Surrogate-model predictions

sinoite (Si2N2O), Sc on Si's site next to interstitial Na / ML-predicted HSE06 / binding energy of the pair in charge state +1: 0.59 eV
wurtzite BeO (P63mc), C on O's site next to interstitial Na / ML-predicted HSE06 / association energy for C_O(+3) + Na_i(+1) → C_O–Na_i(+4): -1.34 eV